Estimated by a model fitted to DFT

- film of BaMoO3(111) on Pt(100): estimated r²SCAN+rVV10 interfacial work of separation 4.42 J/m2
- film of hexagonal NbN(10-10) on LuIr2(110): estimated r²SCAN+rVV10 interfacial work of separation 3.02 J/m2
- film of NbIr(110) on Rb2P3(111): estimated r²SCAN+rVV10 (remark: this method failed a lab check: work of separation) interfacial work of separation 1.94 J/m2
- film of NdSe(100) on CaCN2(11-20): estimated r²SCAN+rVV10 (remark: this method failed a lab check: work of separation) interfacial work of separation 0.77 J/m2
- film of Ni2Si(101) on PtGe2(110): estimated r²SCAN+rVV10 interfacial work of separation 2.54 J/m2
- film of TiSi2(010) [Fddd] on TaRu(111): estimated r²SCAN+rVV10 interfacial work of separation 4.29 J/m2
- film of Nb3Te4(10-10) on InTaO4(110): estimated r²SCAN+rVV10 (remark: this method failed a lab check: work of separation) interfacial work of separation 1.33 J/m2
- Pnma PtGe(001) on I-42m Cu2CdSiTe4(103): estimated r²SCAN+rVV10 (remark: this method failed a lab check: work of separation) interfacial work of separation 1.06 J/m2
- film of PtAl(110) on Ba3MgNb2O9(11-20): estimated r²SCAN+rVV10 (remark: this method failed a lab check: work of separation) interfacial work of separation 1.56 J/m2
- film of Nb21S8(100) on BaBr2(001): estimated r²SCAN+rVV10 (remark: this method failed a lab check: work of separation) interfacial work of separation 0.9 J/m2
- Fm-3m ErSb(100) on Pnma LaInO3(001): estimated r²SCAN+rVV10 (remark: this method failed a lab check: work of separation) interfacial work of separation 1.26 J/m2
- film of Ti3Al(10-10) on LaMg(111): estimated r²SCAN+rVV10 interfacial work of separation 2.58 J/m2
- film of PdTe(10-10) on LaSe(100): estimated r²SCAN+rVV10 interfacial work of separation 1.45 J/m2
- P63mc ZnO(11-20) on P3121 BaZnO2(0001): estimated r²SCAN+rVV10 interfacial work of separation 1.31 J/m2
- film of Au(110) on Cu(100): estimated r²SCAN+rVV10 interfacial work of separation 2.81 J/m2
- film of cubic GaN(100) on Cu2CdSiTe4(001): estimated r²SCAN+rVV10 interfacial work of separation 1.77 J/m2
- film of RuO2(101) on cubic TaN(100): estimated r²SCAN+rVV10 interfacial work of separation 3.48 J/m2
- P4/mmm NbRu(111) on Pmmn Cu3Sn(100): estimated r²SCAN+rVV10 interfacial work of separation 3.6 J/m2
- P21/c Sr2B2O5(101) on R-3c NdAlO3(10-14): estimated r²SCAN+rVV10 interfacial work of separation 1.03 J/m2
- Cmc21 Ag5SbS4(110) on P63/mmc Li3P(10-10): estimated r²SCAN+rVV10 interfacial work of separation 0.56 J/m2
- P4/mmm MnAl(001) on Pm-3m SrZrO3(110): estimated r²SCAN+rVV10 (remark: this method failed a lab check: work of separation) interfacial work of separation 1.67 J/m2
- film of HfRu(110) on Mg2Si(111): estimated r²SCAN+rVV10 (remark: this method failed a lab check: work of separation) interfacial work of separation 1.85 J/m2
- Fm-3m Co2MnGe(100) on Pnnm RuP2(101): estimated r²SCAN+rVV10 (remark: this method failed a lab check: work of separation) interfacial work of separation 4.03 J/m2
- film of MoSi2(110) on Hf2S(0001): estimated r²SCAN+rVV10 interfacial work of separation 4.14 J/m2